Compound, Symmetry, Method, Predicted electronic band gap Eg with SOC included [eV]
Na3Cr2NpS6, "P3m1, no. 156", ML-r2SCAN meta-GGA, 0.3
CaReH9, "P63/mmc, no. 194", ML-r2SCAN meta-GGA, 3.8